According to ML-HSE06, Cr$_{3}$Be$_{3}$CsFr$_{2}$S$_{9}$ (space group C2) has a refractive index of 2.2.